Machine-learning estimates, not calculations

A defect pair of vanadium at an interstitial site and a P-on-O substitution in ZnO was studied in estimated HSE06, where its binding energy (positive if they attract) (P_O(0) + vanadium_i(+3) → P_O–vanadium_i(+3)) equals 1.04 eV.

Interstitial Ta diffusion in 4H-SiC (q = +5) was studied in ML-HSE06, where its migration barrier equals 2.38 eV.

The Y(Ge)–As(Ge) center in alpha-quartz GeO2 was studied in ML-estimated HSE06, where its binding energy (positive if they attract) (Fermi level at the conduction band's bottom) equals 0.19 eV.

The Nb(Zr)–Cu(Zr) center in baddeleyite (ZrO2) was studied in ML-HSE06 (remark: shallow levels aren't counted), where its transition level above valence band (-1/-2) equals 2.79 eV.